# A fitted model's guesses (not first-principles results)

[ML-r²SCAN] Ru solute in Al at 650 K: free energy of segregation to grain boundaries = -0.5 eV
[ML-r²SCAN] Hg solute in Ag at 800 K: free energy of segregation to grain boundaries = -0.1 eV
[ML-r²SCAN] Cl solute in Ag at 400 K: free energy of segregation to grain boundaries = -0.5 eV
[ML-r²SCAN] Sc solute in Pt at 650 K: free energy of segregation to grain boundaries = -0.1 eV
[ML-r²SCAN] N solute in Ir at 750 K: free energy of segregation to grain boundaries = -1.1 eV
[ML-r²SCAN] H in Al at 550 K: free energy of segregation to grain boundaries = -0.2 eV
[ML-r²SCAN] N solute in Au at 450 K: free energy of segregation to grain boundaries = -0.4 eV
[ML-r²SCAN] Pd solute in Al at 500 K: free energy of segregation to grain boundaries = -0.4 eV
[ML-r²SCAN] Fe solute in hcp Co at 650 K: free energy of segregation to grain boundaries = -0.1 eV
[ML-r²SCAN] Fe solute in Cu at 600 K: free energy of segregation to grain boundaries = -0.1 eV
[ML-r²SCAN] Cr solute in Ru at 600 K: free energy of segregation to grain boundaries = -0.2 eV
[ML-r²SCAN] N solute in Ta at 550 K: free energy of segregation to grain boundaries = -1.3 eV
[ML-r²SCAN] Rh solute in Cu at 700 K: free energy of segregation to grain boundaries = -0.1 eV
[ML-r²SCAN] Mg solute in Pt at 650 K: free energy of segregation to grain boundaries = 0.0 eV
[ML-r²SCAN] B solute in Au at 600 K: free energy of segregation to grain boundaries = -0.2 eV
[ML-r²SCAN] Mg in Pt at 750 K: free energy of segregation to grain boundaries = 0.0 eV
[ML-r²SCAN] Cr solute in Ag at 800 K: free energy of segregation to grain boundaries = 0.0 eV
[ML-r²SCAN] N solute in Rh at 400 K: free energy of segregation to grain boundaries = -1.0 eV
[ML-r²SCAN] Pt solute in Al at 550 K: free energy of segregation to grain boundaries = -0.6 eV
[ML-r²SCAN] Nb in Mo at 400 K: free energy of segregation to grain boundaries = -0.2 eV
[ML-r²SCAN] Fe solute in Ti at 600 K: free energy of segregation to grain boundaries = -0.4 eV
[ML-r²SCAN] H in Au at 600 K: free energy of segregation to grain boundaries = -0.1 eV
[ML-r²SCAN] Si in Pd at 700 K: free energy of segregation to grain boundaries = -0.9 eV
[ML-r²SCAN] Ti solute in Cu at 500 K: free energy of segregation to grain boundaries = -0.5 eV